Formula, Symmetry, Method, Result
CrNi5Se8, "F-43m, #216", ML-r2SCAN meta-GGA, elastic anisotropy index Aᵁ 0.06
In5Zn2Sc4, "P2/m, #10", ML-r2SCAN meta-GGA, interband contribution to ε2 at 1.25 eV 25